Estimates, from a fitted model

Columns: ML-estimated static dielectric constant; ML-estimated polycrystalline bulk modulus [GPa]
MgFe2F6 is 6.3, 100
O0.9P0.1 (Pnnm) is 3.6, 10
ZnMnLa2O6 is 24, 160
TaDySr2O6 is 25, 150
Ge0.23Pb0.77Se is 180, 46
Ba1.84Sr0.16Ce0.018HoNbO6.04 is 40, 140
Ba2La0.018YbV0.6P0.4O6.036 is 19, 110
RuMnF6 is 6.3, 17